Within ML-DFT (r2SCAN), SrB12H12 [P31c, no. 159] (at 300 K) is found to have an isochoric heat capacity of 1.55 MJ/(m³ K). Ga2In4Te9 [P2_1/m, no. 11] (at 300 K) was studied in ML-r2SCAN+rVV10, where its isochoric heat capacity equals 1.19 MJ/(m³ K). Within ML-DFT (r2SCAN), La4Si2O7S3 [P-1, no. 2] (at 300 K) is found to have an isochoric heat capacity of 1.92 MJ/(m³ K). Within ML-r2SCAN+U, Fe2K2O3 [Fd-3m, no. 227] (at 300 K) is found to have an isochoric heat capacity of 2.16 MJ/(m³ K). ScCa2SrN3 [P2_1, no. 4] (at 300 K) was studied in ML-r2SCAN+rVV10, where its isochoric heat capacity equals 1.98 MJ/(m³ K). Within ML-r2SCAN+rVV10, Zn2Cd3TeS4 [I-4m2] (at 300 K) is found to have an isochoric heat capacity of 1.58 MJ/(m³ K). NiBa4S5 [Immm, no. 71] (at 300 K) was studied in ML-r2SCAN+rVV10, where its isochoric heat capacity equals 1.36 MJ/(m³ K). NiAs2F12 [P-1] (at 300 K) was studied in ML-r2SCAN+U+rVV10, where its isochoric heat capacity equals 2.72 MJ/(m³ K).